Output of a DFT surrogate for possibly hypothetical materials:

ML-r2SCAN+rVV10 run on ordered La2AsTe0.5S0.5 in Imma finished: resistivity times mean free path along worst axis = 26.9 ×10⁻¹⁶ Ω m²
ML-r2SCAN run on Co8Ni8IrRh7 in Cm finished: resistivity times mean free path along worst axis = 12.4 ×10⁻¹⁶ Ω m²
ML-r2SCAN run on CaAgPt in Imma finished: resistivity times mean free path along worst axis = 21.5 ×10⁻¹⁶ Ω m²
ML-r2SCAN run on Ca2Sc2PBi2 in I4/mmm finished: resistivity times mean free path along worst axis = 75 ×10⁻¹⁶ Ω m²
ML-r2SCAN run on Sc2Ni2Al3 in C2/m finished: resistivity times mean free path along worst axis = 19.5 ×10⁻¹⁶ Ω m²
ML-r2SCAN run on LaMg2AuGa in I4mm finished: resistivity times mean free path along worst axis = 15.5 ×10⁻¹⁶ Ω m²
ML-r2SCAN+U run on Ag5OF4 in I4/m finished: resistivity times mean free path along worst axis = 92 ×10⁻¹⁶ Ω m²
ML-r2SCAN+rVV10 run on Sc4Ta3GeTe3N6 in C2/m finished: resistivity times mean free path along worst axis = 258 ×10⁻¹⁶ Ω m²